Estimated by a model fitted to DFT

## Pm-3m Ti3AlC(100) on Pm-3m SrHg(100)
ML-r2SCAN+rVV10 results
work of separation: 1.9 J/m²

## iridium (111)/Y$_{5}$Si$_{3}$ (0001) stack
ML-r2SCAN+rVV10 results
work of separation: 4.4 J/m²

## RbSmO$_{2}$ (0001)/calcium chromate (110) stack
ML-r2SCAN+rVV10 results
work of separation: 0.4 J/m²

## zinc tin phosphide (110)/sodium chloride (100) stack
ML-r2SCAN+rVV10 results
work of separation: 0.3 J/m²

## zirconium nitride (100)/strontium (0001) stack
ML-r2SCAN+rVV10 results
work of separation: 1 J/m²

## vanadium monoboride (001)/YGa$_{2}$ (11$\bar{2}$0) stack
ML-r2SCAN+rVV10 results
work of separation: 3 J/m²

## protactinium nitride (111)/potassium antimonide (0001) stack
ML-r2SCAN+rVV10 results
remark: this method failed a lab check: work of separation
work of separation: 0.6 J/m²

## gallium(III) selenide (010)/germanium (100) stack
ML-r2SCAN+rVV10 results
work of separation: 0.9 J/m²

## magnesium (10$\bar{1}$0)/cobalt distannide (101) stack
ML-r2SCAN+rVV10 results
work of separation: 1.4 J/m²

## Pm-3n Nb3Au(110) on Pca21 ZrO2(100)
ML-r2SCAN+rVV10 results
remark: this method failed a lab check: work of separation
work of separation: 2.6 J/m²

## Nb$_{5}$Ge$_{3}$ (110)/niobium disilicide (10$\bar{1}$1) stack
ML-r2SCAN+rVV10 results
work of separation: 4 J/m²

## calcium orthostannate (010)/lead chlorofluoride (001) stack
ML-r2SCAN+rVV10 results
work of separation: 0.7 J/m²

## indium (110)/RbHoS$_{2}$ (0001) stack
ML-r2SCAN+rVV10 results
remark: this method failed a lab check: work of separation
work of separation: 0.3 J/m²

## thallium (10$\bar{1}$0)/copper dialuminide (101) stack
ML-r2SCAN+rVV10 results
work of separation: 1.2 J/m²

## diyttrium carbide (0001)/potassium peroxide (111) stack
ML-r2SCAN+rVV10 results
remark: this method failed a lab check: work of separation
work of separation: 0.3 J/m²

## ruthenium diantimonide (010)/barium zinc oxysulfide (010) stack
ML-r2SCAN+rVV10 results
work of separation: 0.4 J/m²